Surrogate-model predictions

Task: estimate the ML-r2SCAN+rVV10 result for Mo$_3$B$_2$ (100) (P4/mbm)/TiN (100) (Fm$\bar{3}$m).
Answer: W$_{sep}$ 3.58 J m-2

Task: estimate the ML-r2SCAN+rVV10 result for Au (111) (Fm$\bar{3}$m)/Li$_2$PdO$_2$ (001) (Immm) (remark: this method failed a lab check: work of separation).
Answer: W$_{sep}$ 0.68 J m-2

Q: What does ML-r2SCAN+rVV10 give for W (100) (Im$\bar{3}$m)/GaAs (110) (F$\bar{4}$3m) (remark: this method failed a lab check: work of separation)?
A: The W$_{sep}$ is 3.01 J m-2.

Task: estimate the ML-r2SCAN+rVV10 result for Fm-3m LaMg3(100) on Pnma CoB(001).
Answer: W$_{sep}$ 3.22 J m-2

Task: estimate the ML-r2SCAN+rVV10 result for C-terminated WC (0001) (tungsten carbide structure) covered by CuZn (110) (remark: this method has passed no lab check, and failed one on pairs that react).
Answer: W$_{sep}$ 4.02 J m-2

Q: What does ML-r2SCAN+rVV10 give for Hf$_3$AlN (001) (Cmcm)/ScPt (110) (Pm$\bar{3}$m)?
A: The W$_{sep}$ is 2.85 J m-2.

Task: estimate the ML-r2SCAN+rVV10 result for R-3m LaCuO2(11-20) on I4/mmm Pr2O2Te(101).
Answer: W$_{sep}$ 0.99 J m-2

Q: What does ML-r2SCAN+rVV10 give for TbZn (111) (Pm$\bar{3}$m)/Ba$_5$Ta$_4$O$_{15}$ (0001) (P$\bar{3}$m1) (remark: this method failed a lab check: work of separation)?
A: The W$_{sep}$ is 1.76 J m-2.

Q: What does ML-r2SCAN+rVV10 give for CoSn$_2$ (101) (I4/mcm)/TiGe$_2$ (111) (Fddd)?
A: The W$_{sep}$ is 1.83 J m-2.

Q: What does ML-r2SCAN+rVV10 give for Zr$_2$Ni (211) (I4/mcm)/MgSb$_2$O$_6$ (100) (P4$_2$/mnm) (remark: this method failed a lab check: work of separation)?
A: The W$_{sep}$ is 4.76 J m-2.

Q: What does ML-r2SCAN+rVV10 give for Pbcn Mo2C(111) on Pna21 BeSiN2(010) (remark: this method failed a lab check: work of separation)?
A: The W$_{sep}$ is 2.56 J m-2.

Q: What does ML-r2SCAN+rVV10 give for Pm-3m NiAl(110) on P63/mmc Ta2GaC(0001)?
A: The W$_{sep}$ is 4.48 J m-2.

Q: What does ML-r2SCAN+rVV10 give for Pnnm Zr2Se(100) on P6/mmm YGa2(11-20)?
A: The W$_{sep}$ is 1.71 J m-2.

Q: What does ML-r2SCAN+rVV10 give for CoAl (111) (Pm$\bar{3}$m)/BaTiO$_3$ (100) (P4mm) (remark: this method failed a lab check: work of separation)?
A: The W$_{sep}$ is 2.42 J m-2.

Q: What does ML-r2SCAN+rVV10 give for Zr-terminated SrZrO$_3$ (101) (orthorhombic perovskite structure) covered by NiAl (110) (remark: this method failed a lab check: a work of adhesion's change between two substrates)?
A: The W$_{sep}$ is 1.39 J m-2.

Task: estimate the ML-r2SCAN+rVV10 result for I4/m Zr5Te4(100) on I4/mmm Pt2Si(101).
Answer: W$_{sep}$ 1.31 J m-2